formula & space group & system & functional & remark & result \\
\hline
Cd$_2$O$_3$Sr & Immm, No. 71 & Li$_{\mathrm{Sr}}$, in the growth regime where the defect forms most readily & ML-r2SCAN with HSE06 band edges & further charges may be stable & formation energy with Fermi level in mid gap 1.1 eV \\
BaGe2O5 & Cmce & interstitial H, in the growth that favours it most & ML-r2SCAN with HSE06 band edges & further charges may be stable & formation energy with Fermi level in mid gap -0.1 eV \\
ordered Mg$_{0.2}$Zn$_{0.8}$O & P3m1, No. 156 & N$_{\mathrm{O}}$, in the growth regime where the defect forms most readily & ML-r2SCAN with HSE06 band edges & further charges may be stable & formation energy with Fermi level in mid gap 2.3 eV \\
O$_7$Ta$_2$Zr & C2/c, No. 15 & H$_{\mathrm{i}}$ & an ML model of the study of a defect (r2SCAN, against HSE06's band edges) & further charges may be stable & defect's formation energy in mid-gap, under the growth that favours it -0.2 eV \\
GeSSe & P2$_1$/c, No. 14 & Al$_{\mathrm{Ge}}$, in the growth regime where the defect forms most readily & ML-r2SCAN+rVV10 with HSE06 band edges & further charges may be stable & formation energy with Fermi level in mid gap 0.5 eV \\
Cu2Al2SSe3 & C2 & S vacancy, in the growth that favours it most & ML-r2SCAN with HSE06 band edges & further charges may be stable & formation energy with Fermi level in mid gap 2.2 eV \\
N$_2$SiZn & Pna2$_1$, No. 33 & C$_{\mathrm{N}}$, in the growth regime where the defect forms most readily & ML-r2SCAN with HSE06 band edges & further charges may be stable & formation energy with Fermi level in mid gap 2.1 eV \\
FeAlN2 & Pmc21 & Mn on Fe's site & an ML model of the study of a defect (r2SCAN, against HSE06's band edges) & further charges may be stable & defect's formation energy in mid-gap, under the growth that favours it 0.7 eV \\
Ag$_2$As$_3$Li$_7$ & Cc, No. 9 & Ru$_{\mathrm{i}}$ & an ML model of the study of a defect (r2SCAN+rVV10, against HSE06's band edges) & further charges may be stable & defect's formation energy in mid-gap, under the growth that favours it 3.1 eV \\
AgCuAl2S4 & I-42m & F on S's site, in the growth that favours it most & ML-r2SCAN with HSE06 band edges & further charges may be stable & formation energy with Fermi level in mid gap 2.0 eV \\
AsGa & F$\bar{4}$3m, No. 216 & Ge$_{\mathrm{Ga}}$, in the growth regime where the defect forms most readily & ML-r2SCAN with HSE06 band edges & further charges may be stable & formation energy with Fermi level in mid gap 0.3 eV \\
LiNdOTe & P4/nmm, No. 129 & Co$_{\mathrm{Li}}$, in the growth regime where the defect forms most readily & ML-r2SCAN with HSE06 band edges & further charges may be stable & formation energy with Fermi level in mid gap 0.9 eV \\
ordered Mg$_{0.5}$Zn$_{0.5}$Se & Pmn2$_1$, No. 31 & Pr$_{\mathrm{Zn}}$, in the growth regime where the defect forms most readily & ML-r2SCAN+rVV10 with HSE06 band edges & further charges may be stable & formation energy with Fermi level in mid gap 1.1 eV \\
B$_2$S$_3$ & Pnma, No. 62 & S$_{\mathrm{B}}$, in the growth regime where the defect forms most readily & ML-r2SCAN+rVV10 with HSE06 band edges & further charges may be stable & formation energy with Fermi level in mid gap 2.9 eV \\
ordered Ga$_{1.125}$Al$_{0.875}$O$_3$ & R3, No. 146 & V$_{\mathrm{Al}}$, in the growth regime where the defect forms most readily & ML-r2SCAN with HSE06 band edges & further charges may be stable & formation energy with Fermi level in mid gap 3.3 eV \\
ordered In$_{0.25}$Al$_{0.75}$N & P$\bar{4}$3m, No. 215 & H$_{\mathrm{i}}$, in the growth regime where the defect forms most readily & ML-r2SCAN with HSE06 band edges & further charges may be stable & formation energy with Fermi level in mid gap 1.3 eV \\
AuGa$_2$LiO$_4$ & P$\bar{3}$m1, No. 164 & Zn$_{\mathrm{Ga}}$ & an ML model of the study of a defect (r2SCAN, against HSE06's band edges) & further charges may be stable & defect's formation energy in mid-gap, under the growth that favours it -0.2 eV \\
Ba$_4$O$_{19}$Sb$_6$ & I23, No. 197 & Sn$_{\mathrm{Sb}}$, in the growth regime where the defect forms most readily & ML-r2SCAN with HSE06 band edges & further charges may be stable & formation energy with Fermi level in mid gap 1.5 eV \\
BeCdS$_2$ & I$\bar{4}$2d, No. 122 & S$_{\mathrm{i}}$, in the growth regime where the defect forms most readily & ML-r2SCAN with HSE06 band edges & further charges may be stable & formation energy with Fermi level in mid gap 2.2 eV \\
GeMg$_2$ & Fm$\bar{3}$m, No. 225 & H$_{\mathrm{i}}$, in the growth regime where the defect forms most readily & ML-r2SCAN with HSE06 band edges & further charges may be stable & formation energy with Fermi level in mid gap 1.6 eV \\
AlSi3N5 & R3m & Ga on Al's site, in the growth that favours it most & ML-r2SCAN+rVV10 with HSE06 band edges & further charges may be stable & formation energy with Fermi level in mid gap 0.1 eV \\
BaPd$_2$S$_4$ & P2$_1$/m, No. 11 & F$_{\mathrm{S}}$, in the growth regime where the defect forms most readily & ML-r2SCAN with HSE06 band edges & further charges may be stable & formation energy with Fermi level in mid gap 1.6 eV \\
AlGaN$_3$Sc & Cc, No. 9 & V$_{\mathrm{Ga}}$, in the growth regime where the defect forms most readily & ML-r2SCAN with HSE06 band edges & further charges may be stable & formation energy with Fermi level in mid gap 6.1 eV \\
AgAu$_2$TaTe$_4$ & P$\bar{4}$2m, No. 111 & H$_{\mathrm{i}}$ & an ML model of the study of a defect (r2SCAN+rVV10, against HSE06's band edges) & further charges may be stable & defect's formation energy in mid-gap, under the growth that favours it 1.4 eV \\